Rough figures, taken from calculations and perturbed at random.

Here the interfacial segregation energy relative to bulk Si0.25Ge0.75 for In in place of Ge or Si at the interface of Ge on Si0.25Ge0.75(001) (1.59×10¹⁴ per cm²) (remark: the alloy is an ordered stand-in) is given by approximate r²SCAN as about -0.15 eV.
Going by approximate r²SCAN, the interfacial segregation energy relative to bulk In0.25Ga0.75N for Bi incorporated on the N sublattice at the In0.25Ga0.75N-on-GaN(0001) interface (2.85×10¹⁴ per cm²) should be about -0.15 eV.
The approximate HSE number for the interfacial segregation energy relative to bulk Si0.75Ge0.25 of the Si/Si0.75Ge0.25(001) heterostructure with In replacing an interfacial Ge or Si atom (1.66×10¹⁴ per cm²) (remark: the alloy is an ordered stand-in) is about 0.00 eV.
Question: For Cu as an interstitial at the interface of Ge on Si(110) (1.59×10¹⁴ per cm²) (remark: another sort of site lies lower), what is the solute segregation energy ΔE_seg referenced to a bulk-like site in Ge in approximate r²SCAN? Answer: about -0.44 eV.
